1. Ag2NaGe2Si3P6 (space group Cm): ML-HSE06 hybrid DFT estimated E_g 0.85 eV